Estimated by a model fitted to DFT

* Bi$_{2}$Ru$_{2}$O$_{7}$(110)/cubic CdS(110) interface: estimated r2SCAN+rVV10 (remark: this method failed a lab check: work of separation) work of separation 0.99 J/m2